At the ML-r²SCAN level, the Vac_In⁰ defect in NiInW₂O₈ (P1) (indium-rich environment) shows an E_f of 0.71 eV.
According to ML-r²SCAN+U, the Vac_O⁰ defect in brownmillerite Sr₂MnGaO₅ (oxygen-rich environment) has an E_f of 3.46 eV.
According to ML-r²SCAN, the Vac_S⁰ defect in Li₃Zn₈Ga₄AgS₁₆ (P4/mmm) (sulfur-rich environment) has an E_f of 2.40 eV.
At the ML-r²SCAN level, a neutral Zn vacancy in Ta2Be3Zn (R-3m) (Zn-rich) shows an E_f of 2.59 eV.
According to ML-HSE06, the Vac_O⁰ defect in Tl₂PbGe₃O₉ (P6₃/mmc) (oxygen-rich environment) has an E_f of 3.10 eV.
According to ML-r²SCAN, the Vac_Ag⁰ defect in Hf₄Ag₃ (P6/mmm) (silver-rich environment) has an E_f of 1.56 eV.
According to ML-r²SCAN, the Vac_Sn⁰ defect in AgSnBi (F-43m) (tin-rich environment) has an E_f of 0.33 eV.
According to ML-r²SCAN, the Vac_Ge⁰ defect in In₅Ge₂O₁₂ (C2/m) (germanium-rich environment) has an E_f of 8.62 eV.
According to ML-r²SCAN, a neutral P vacancy in CsSbP2O6(P2O7) (P212121) (P-rich) has an E_f of 11.09 eV.
At the ML-r²SCAN+rVV10 level, the Vac_Ga⁰ defect in Cs₂KGaAs₂ (Ibam) (gallium-rich environment) shows an E_f of 2.81 eV.
According to ML-r²SCAN, the Vac_Cr⁰ defect in Li₄Cr₃WO₁₄ (P-1) (chromium-rich environment) has an E_f of 9.44 eV.
According to ML-r²SCAN, a neutral H vacancy in K5SiO4(OH) (P21/c) (H-rich) has an E_f of 2.15 eV.
At the ML-r²SCAN level, a neutral O vacancy in Pr2O2S (I4/mmm) (O-rich) shows an E_f of 6.67 eV.
At the ML-r²SCAN level, a neutral Au vacancy in Ca7AlGaAu2 (Cm) (Au-rich) shows an E_f of 1.97 eV.
At the ML-r²SCAN level, the Vac_Cd⁰ defect in Y₂Au₃Cd₃ (R3m) (cadmium-rich environment) shows an E_f of 0.80 eV.
At the ML-r²SCAN+U level, the Vac_K⁰ defect in Rb₄KLiFe₂F₁₂ (R-3m) (potassium-rich environment) shows an E_f of 6.17 eV.
At the ML-r²SCAN level, the Vac_B⁰ defect in Ru₆Sn₅B₂ (P-62m) (boron-rich environment) shows an E_f of 1.26 eV.
According to ML-r²SCAN, the Vac_Sc⁰ defect in Sc₂ZrS₅ (Pnma) (scandium-rich environment) has an E_f of 7.09 eV.
At the ML-r²SCAN level, a neutral Co vacancy in LaPd6Co2 (Immm) (Co-rich) shows an E_f of 0.89 eV.
At the ML-r²SCAN level, a neutral Au vacancy in Sr6Au5 (Immm) (Au-rich) shows an E_f of 1.37 eV.
At the ML-r²SCAN level, the Vac_Zn⁰ defect in paradamite (Zn₂(AsO₄)(OH)) (zinc-rich environment) shows an E_f of 6.22 eV.
According to ML-r²SCAN, the Vac_Si⁰ defect in Y₂Si₂O₇ (P-1) (silicon-rich environment) has an E_f of 12.23 eV.
At the ML-r²SCAN+U level, the Vac_O⁰ defect in MnSeO₄ (Pnma) (oxygen-rich environment) shows an E_f of 1.06 eV.
According to ML-r²SCAN, the Vac_Cu⁰ defect in Sc₆Cu₅Ga (Cmmm) (copper-rich environment) has an E_f of 1.08 eV.
According to ML-r²SCAN, the Vac_Pb⁰ defect in PbBi (P6₃/mmc) (lead-rich environment) has an E_f of 0.63 eV.
At the ML-HSE06+D3 level, the Vac_S⁰ defect in NaCd₂AlS₄ (I-42m) (sulfur-rich environment) shows an E_f of 3.30 eV.
At the ML-r²SCAN level, the Vac_Zn⁰ defect in Hf₂ZnSe (Cmcm) (zinc-rich environment) shows an E_f of 1.94 eV.
According to ML-r²SCAN+rVV10, the Vac_Po⁰ defect in AsSbPo₃ (P2/m) (polonium-rich environment) has an E_f of 0.80 eV.
At the ML-r²SCAN level, the Vac_O⁰ defect in Ba₆Nb₂O₁₁ (P1) (oxygen-rich environment) shows an E_f of 5.94 eV.
At the ML-r²SCAN+rVV10 level, a neutral Cs vacancy in CsPd2Zn2 (C2/m) (Cs-rich) shows an E_f of 1.69 eV.
According to ML-r²SCAN+rVV10, the Vac_Cd⁰ defect in CdTe (F-43m) (cadmium-rich environment) has an E_f of 2.81 eV.
At the ML-r²SCAN level, the Vac_Ti⁰ defect in Ti₂As (Pnnm) (titanium-rich environment) shows an E_f of 1.83 eV.